Predictions of a model fitted to DFT for real and hypothetical materials.

According to ML-DFT-r2SCAN, Zr5AgIn4 in P4/mmm has a plasma frequency of 4.12 eV. At the ML-r2SCAN+U level, NiCo2O4 in P21/m (at 300 K) shows an isotopically pure lattice thermal conductivity of 29.0 W/(m K). According to ML-r2SCAN, from the Fermi surface, hexagonal Ni₃U in P6₃/mmc has a mean plasma frequency of 2.36 eV. At the ML-r2SCAN+rVV10 with HSE06 band edges level, cubic Si(110)/rosiaite-type PbSb₂O₆(101̄2) shows a valence offset (film less substrate) of 2.17 eV. At the ML-DFT-r2SCAN level, a neutral vacancy on the Ir sublattice (V_Ir) in tetragonal Al₂B₂Ir₅Zn in P4/mbm (Ir-rich) shows a defect formation energy of 1.49 eV. At the ML-DFT-r2SCAN level, orthorhombic ErZn₂ in Imma shows a phonon-limited resistivity at 300 K of 27.9 μΩ cm. At the ML-DFT-r2SCAN level, Ru3Sc on amorphous Al2O3 with 4.5 O/nm² between them (remark: a learned potential made the glass; this method failed a lab check) shows an effective work function of 4.37 eV. At the ML-r2SCAN+rVV10 with HSE06 band edges level, Au(001) deposited on rhombohedral perovskite-structured LaAlO₃(101̄0) shows an electron barrier of 2.44 eV. According to ML-r2SCAN with hybrid band edges, amorphous Ge0.8Si0.2O2 on 4H-SiC (remark: a learned potential made the glass; this method failed a lab check) has an electron barrier of 0.52 eV. According to ML-r2SCAN+U, orthorhombic BaCaN₃O₁₄V₃ in Pnma has a predicted band gap of 2.20 eV. At the ML model of the study of adsorption in HSE06+D4 (starting from r2SCAN's structures) level, hexagonal C₈Sc(101̄1) in P6/mmm shows an adsorption energy of CO by HSE06+D4 of -1.64 eV. According to ML-r2SCAN+rVV10, amorphous Bi18Te82 (remark: a learned potential made the glass) has a density of 6.08 g/cm³.